Surrogate-model predictions

- cubic Cu3Au (111) grown on orthorhombic TiGe2 (010): ML-predicted r2SCAN+rVV10 work of separation (WoS) 2.33 J/m^2
- B1 NaH (100) grown on cubic InSb (110): ML-predicted r2SCAN+rVV10 work of separation (WoS) 0.35 J/m^2
- rhombohedral CuAlO2 (01-12) grown on half-Heusler YNiSb (100): ML-predicted r2SCAN+rVV10 work of separation (WoS) 1.07 J/m^2
- NaCl-type InTe (111) grown on cubic Nb3Ge (100): ML-predicted r2SCAN+rVV10 work of separation (WoS) 2.41 J/m^2
- L12 NbRh3 (100) grown on tetragonal V3B2 (110): ML-predicted r2SCAN+rVV10 work of separation (WoS) 5.46 J/m^2
- P63/mmc Tm(0001) on P63/mmc SrIn2P2(0001): ML-predicted r2SCAN+rVV10 (remark: this method failed a lab check: work of separation) work of separation (WoS) 2.46 J/m^2
- Fm-3m Pb(111) on Pnnm CuSe2(010): ML-predicted r2SCAN+rVV10 work of separation (WoS) 0.67 J/m^2
- cubic SrHg (110) grown on hexagonal CuScO2 (11-22): ML-predicted r2SCAN+rVV10 (remark: this method failed a lab check: work of separation) work of separation (WoS) 1.93 J/m^2